trigonal Pd3BiY3Ca6F27(11-20) surface [P3] was studied in ML-DFT (r2SCAN), where its γ_surf equals 0.61 J m-2. trigonal AlIn2Pt2(11-20) surface [P-3m1] was studied in ML-DFT (r2SCAN), where its γ_surf equals 1.14 J m-2. Within ML-r2SCAN+U+rVV10, the (0001) surface of TmCrMoO6 [P-31c] is found to have a γ_surf of 1.34 J m-2. monoclinic Cr2Cs6Te2SeI6(001) surface [Cc] was studied in ML-r2SCAN+rVV10, where its γ_surf equals 0.19 J m-2. hexagonal Mo2ZnN4(10-12) surface [P6_3/mmc] was studied in ML-DFT (r2SCAN), where its γ_surf equals 1.08 J m-2. Within ML-DFT (r2SCAN), monoclinic LaAlAsIrF2(001) surface [Cm] is found to have a γ_surf of 0.63 J m-2. Within ML-DFT (r2SCAN), hexagonal ordered Sr0.8Ca0.2O(10-10) surface [P6_3/mmc] is found to have a γ_surf of 0.99 J m-2. Within ML-DFT (r2SCAN), triclinic Cu13Ni2(100) surface [P-1] is found to have a γ_surf of 1.73 J m-2. Within ML-DFT (r2SCAN), the (100) surface of SrZn2Ga2 [P21/c] is found to have a γ_surf of 0.85 J m-2. The (01-1) surface of Ca2Fe3O8 [P-1] was studied in ML-r2SCAN+U, where its γ_surf equals 0.77 J m-2. orthorhombic Cu2La2Ge3(100) surface [Cmcm] was studied in ML-DFT (r2SCAN), where its γ_surf equals 1.22 J m-2. triclinic FeBaP2O7(001) surface [P-1] was studied in ML-r2SCAN+U, where its γ_surf equals 0.53 J m-2. tetragonal Al2Mn6LaAs2O2(001) surface [I4/mmm] was studied in ML-DFT (r2SCAN), where its γ_surf equals 1.00 J m-2. Within ML-DFT (r2SCAN), orthorhombic SnNi7Mn8As7O46(010) surface [Cmmm] is found to have a γ_surf of 1.01 J m-2. Within ML-DFT (r2SCAN), triclinic SnGeC(001) surface [P-1] is found to have a γ_surf of 0.42 J m-2. triclinic Mo3V4Ta2O24(01-1) surface [P-1] was studied in ML-r2SCAN+rVV10, where its γ_surf equals 0.60 J m-2. rhombohedral Co9Sc2Th(10-14) surface [R-3m] was studied in ML-DFT (r2SCAN), where its γ_surf equals 2.03 J m-2. tetragonal Sn6Ir5Ge(100) surface [I4mm] was studied in ML-DFT (r2SCAN), where its γ_surf equals 1.18 J m-2. α-Pt3Nb(101) surface was studied in ML-DFT (r2SCAN), where its γ_surf equals 2.23 J m-2. Within ML-r2SCAN+rVV10, tetragonal Cd4Pt2Cs(110) surface [P4_2/mnm] is found to have a γ_surf of 0.68 J m-2. The (100) surface of Na3POS3 [P212121] was studied in ML-DFT (r2SCAN), where its γ_surf equals 0.28 J m-2. orthorhombic Zr2ReN3(130) surface [Immm] was studied in ML-DFT (r2SCAN), where its γ_surf equals 1.55 J m-2. Within ML-DFT (r2SCAN), the (101) surface of TaSb2 [Immm] is found to have a γ_surf of 0.94 J m-2. tetragonal Al2Pt9Cr(001) surface [P4/mmm] was studied in ML-DFT (r2SCAN), where its γ_surf equals 2.04 J m-2.